Estimates for ideal, clean interfaces

Compound & Method & Remark & Work of separation [J/m²] \\
\hline
Pnma HfSi(210) on P-421m BaSe3(001) & estimated r2SCAN+rVV10 & this method failed a lab check: work of separation & 1.78 \\
P42/mnm RuO2(100) on Pnma PbCl2(001) & estimated r2SCAN+rVV10 & this method failed a lab check: work of separation & 0.51 \\
Fm$\bar{3}$m CoSi$_{2}$ (111) covered by Fd$\bar{3}$m SrPd$_{2}$ (100) & estimated r2SCAN+rVV10 & - & 2.64 \\
P$\bar{3}$m1 SrMg$_{2}$Bi$_{2}$ (10$\bar{1}$1) covered by Pnma NiGe (001) & estimated r2SCAN+rVV10 & this method failed a lab check: work of separation & 0.96 \\
I4/m Hf$_{5}$Te$_{4}$ (100) covered by P6$_{3}$/mmc Os (10$\bar{1}$1) & estimated r2SCAN+rVV10 & - & 2.81 \\
Fd$\bar{3}$m C (100) covered by R$\bar{3}$m B (01$\bar{1}$2) & estimated r2SCAN+rVV10 & - & 5.38 \\
Fm$\bar{3}$m LaN (100) covered by C2/m NbTe$_{2}$ (20$\bar{1}$) & estimated r2SCAN+rVV10 & this method failed a lab check: work of separation & 0.85 \\
Fm$\bar{3}$m YH$_{2}$ (111) covered by P6$_{3}$/mmc Zr$_{3}$Al$_{3}$C$_{5}$ (0001) & estimated r2SCAN+rVV10 & - & 1.69 \\